Estimated by a model fitted to DFT

Crystal; Method; Remark; Interfacial work of separation [J/m²]
Al(001) on a rock salt-structured NbC(001) substrate; ML-r2SCAN+rVV10; this method has passed no lab check, and failed one on pairs that react; 1.7
Fe(110) on a C(111) (diamond type) substrate; ML-r2SCAN+rVV10; this method failed its lab check; 2.45
Fm-3m Co2MnSi(110) on P4/nmm BaHI(001); ML-r2SCAN+rVV10; this method failed a lab check: work of separation; 0.42
LiBr(110) [Fm-3m] with a ZrN(100) [Fm-3m] overlayer; ML-r2SCAN+rVV10; this method failed a lab check: work of separation; 0.58
PdCu3(100) [Pm-3m] with a TaGe2(10-11) [P6222] overlayer; ML-r2SCAN+rVV10; -; 3.11
P6/mmm LaCu2(10-11) on P4/mmm CuAu(001); ML-r2SCAN+rVV10; -; 2.77
P63/mmc Ru(10-10) on I4/m Ta4N5(100); ML-r2SCAN+rVV10; -; 3.79
Zr(0001) on a Ti-terminated 211 MAX-structured Ti2AlN(0001) substrate; ML-r2SCAN+rVV10; this method has passed no lab check, and failed one on pairs that react; 4.1
PtP2(100) [Pa-3] with a RuP2(101) [Pnnm] overlayer; ML-r2SCAN+rVV10; -; 3.42
CuInO2(11-20) [R-3m] with a ZnSe(110) [F-43m] overlayer; ML-r2SCAN+rVV10; -; 1.02
SrMoO4(112) [I41/a] with a MnS(100) [Fm-3m] overlayer; ML-r2SCAN+rVV10; -; 0.79
PtSb(10-10) [P63/mmc] with a Zr3AlN(010) [Cmcm] overlayer; ML-r2SCAN+rVV10; -; 3.44
RbI(100) [Fm-3m] with a Gd2BiO2(101) [I4/mmm] overlayer; ML-r2SCAN+rVV10; this method failed a lab check: work of separation; 0.44
TiO2(101) [P42/mnm] with a NbP(001) [I41md] overlayer; ML-r2SCAN+rVV10; this method failed a lab check: work of separation; 2.87
Ta2C(10-10) [P-3m1] with a LaNi2(111) [Fd-3m] overlayer; ML-r2SCAN+rVV10; -; 4.25
P4/nmm HfSiS(001) on P21212 Pd7Se4(010); ML-r2SCAN+rVV10; -; 1.11